These calculated values have been blurred a little, so none is exact.

For Sr on Hf's site next to a vacancy of O in monoclinic HfO2 (P21/c), the approximate r2SCAN meta-GGA pair binding energy for Sr_Hf[2-] + V_O[+] → (Sr_Hf–V_O)[-] (positive means attraction) is 1.0 eV.
Next is N_Ge or N_Si at the Ge/Si₀.₂₅Ge₀.₇₅(001) heterointerface (2D concentration of 1.59×10¹⁴ atoms per cm²) (remark: another sort of site lies lower; the alloy is an ordered stand-in), where approximate r2SCAN meta-GGA puts the interface segregation energy with respect to a bulk-like site in Si₀.₂₅Ge₀.₇₅ at about -0.1 eV.
Entry for substitutional Mg on the Ga or In site at the In₀.₂₅Ga₀.₇₅N/GaN(0001) heterointerface (2D concentration of 2.85×10¹⁴ atoms per cm²): approximate HSE06 hybrid DFT impurity transfer energy from bulk GaN to bulk In₀.₂₅Ga₀.₇₅N = about -0.08 eV.
System: a defect pair of Ga-site Sn and a missing N atom in GaN (gallium(III) nitride); functional: approximate HSE06 hybrid DFT; pair binding energy for neutral defects (positive means attraction): 1.7 eV.
Going by approximate r2SCAN meta-GGA, the interface segregation energy with respect to a bulk-like site in Al₀.₂₅Ga₀.₇₅N for an interstitial hydrogen atom at the interface of Al₀.₂₅Ga₀.₇₅N grown on (0001)-oriented GaN (2D concentration of 2.85×10¹⁴ atoms per cm²) should be about 0.0 eV.
Based on approximate r2SCAN meta-GGA, the pair binding energy for Sn_Ge[0] + Hᵢ[+] → (Sn_Ge–Hᵢ)[+] (positive means attraction) for Sn on Ge's site next to interstitial H in diamond-cubic Ge (Fd-3m) is estimated at about -0.1 eV.
Checked the approximate HSE06 hybrid DFT pair binding energy for E_F at midgap (positive means attraction) for a defect pair of As-site C and Ga-site In in GaAs (gallium(III) arsenide) and got about 0.25 eV.
For a defect pair of O-site C and Hf-site Ca in baddeleyite-type hafnium dioxide, the minimum computed energy of the pair at 4.02 Å relative to the pair at its shortest separation (total charge -4) at the approximate r2SCAN meta-GGA level of theory is about -0.8 eV.
Approximate r2SCAN meta-GGA migration barrier in all three dimensions for interstitial P (Pᵢ) diffusion in MgO (magnesia) (charge state +3): about 1.70 eV.
Checked the approximate r2SCAN meta-GGA strongest segregation energy for the Ni host with Sb solute at T = 600 K and got -0.80 eV.
Approximate HSE06 hybrid DFT | a defect pair of Hf-site Mg and Hf-site W in ordered Hf₀.₅Zr₀.₅O₂ (No. 7, chemically ordered alloy) (remark: some electrons of Mg_Hf–W_Hf(-5) may be the host's own; Mg_Hf–W_Hf(-5) may not be converged) | metastable (5-/4-) charge transition level below the CBM | about 0.7 eV
